# Predictions of a model fitted to DFT for known or invented materials

Formula & Space group & Theory & Remark & Top optical phonon [cm-1] \\
\hline
Ni(IO3)2 & P21 & ML-r2SCAN & without LO-TO splitting & 804 \\
ordered Hf$_{0.5}$Ti$_{0.5}$O$_3$ & Cc, no. 9 & ML-r2SCAN+rVV10 & without LO-TO splitting & 1173 \\
BaSrO2 & P4/mmm & ML-r2SCAN & without LO-TO splitting & 276 \\
Sc$_8$Ge$_6$Te$_{15}$Pb$_2$Se$_5$ & P$\bar{3}$m1, no. 164 & ML-r2SCAN+rVV10 & without LO-TO splitting & 277 \\
Ga$_3$AsN$_3$H$_3$ & Cmc2$_1$, no. 36 & ML-HSEsol & without LO-TO splitting & 3402 \\
CaAuNi$_4$ & F$\bar{4}$3m, no. 216 & ML-r2SCAN & without LO-TO splitting & 300 \\
ZnGa$_2$SnN$_4$ & I$\bar{4}$2m, no. 121 & ML-r2SCAN & without LO-TO splitting & 675 \\
CaSnSe$_2$ & P2$_1$/m, no. 11 & ML-r2SCAN+rVV10 & without LO-TO splitting & 214 \\